Machine-learning estimates:

Compound, Symmetry, Functional, max. plasma freq. [eV]
Ba₅HfZr₄In₃Sn, P4/mmm, ML-r2SCAN, 2.56